To the reader: each result here is what a machine-learned model estimates the named functional would give, not a calculation or measurement. Some random noise has been added.

Using estimated HSE06, we find that the pair binding energy (neutral charge states, negative if unbound) for SiGe (F-43m) with B substituting for Si sitting right next to W at a site normally held by Si is 0.2 eV.
Estimated HSE06 puts the neutral binding energy (referenced to the two isolated neutral defects, positive if pairing is favoured) for Mg on the Ge sublattice and the Ni_Si substitutional defect side by side in SiGe, ordered as zinc blende (the real alloy is random) at 1.1 eV.
Method: estimated HSE06; property: defect-pair binding energy (all species neutral, positive for attraction); structure: Mn occupying one Si site and the Be_Ge substitutional defect on neighbouring sites in SiGe, ordered as zinc blende (the real alloy is random); value: 0.34 eV.
Question: For the vacancy-dopant cluster Mg4V in Si (Fd-3m) with an interstitial Zn atom attached (remark: all defects neutral), what is the interstitial trapping energy in estimated HSE06? Answer: about 3.1 eV.
The estimated HSE06 data give the pair binding strength (energy by which the neutral pair lies below its separate neutral constituents) for B on the Si sublattice and one Pt atom in an interstitial position in adjacent positions in the SiGe, ordered as zinc blende (the real alloy is random) lattice as about 1.1 eV.
For reference, the estimated HSE06 defect binding energy (pair and separate parts all uncharged, positive means bound) for the nearest-neighbour pair of one Na atom in place of a host Si atom and H occupying one Ge site in SiGe, ordered as zinc blende (the real alloy is random) is 3.0 eV.
The estimated HSE06 prediction for the trapping energy (energy released when the neutral cluster binds one more neutral interstitial) of a monovacancy with four C substituted in its first shell in Si (Fd-3m) with Ta at an interstitial site attached is about 3.89 eV.
For reference, the estimated HSE06 trapping energy (energy released when the neutral cluster binds one more neutral interstitial) for the Li_i defect bound to a monovacancy with two Sb substituted in its first shell in germanium is about 1.7 eV.
The estimated HSE06 number for the association energy (energy released on pairing, with all species neutral) of the first-neighbour pair formed by interstitial Ni and a substitutional F atom in Ge (Fd-3m) is 1.77 eV.
Property: total association energy (energy released when the vacancy and all dopants come together, all species neutral); system: a single BZn3V defect in silicon; estimated HSE06 value: 5.8 eV.
The binding energy (drop in energy from two distant neutral defects to one neutral pair) for a single Nb interstitial directly beside one Al atom in an interstitial position in SiGe, ordered as zinc blende (the real alloy is random), according to estimated HSE06, is 1.4 eV.
Checked the estimated HSE06 sequential binding energy (energy with which the preformed neutral cluster holds one further neutral interstitial) for the defect in silicon made by adding Fe at an interstitial site to the dopant-decorated vacancy Ga2V and got 2.2 eV.
The entry for one Se atom in place of a host Si atom adjacent to a vacancy left by a missing Ge atom in SiGe records the estimated HSE06 neutral-pair binding energy as 2.3 eV.
Density functional theory with estimated HSE06 puts the pair dissociation energy (energy needed to split the neutral pair into isolated neutral defects) for a defect pair in silicon with interstitial Al next to the Cu interstitial at about 0.34 eV.
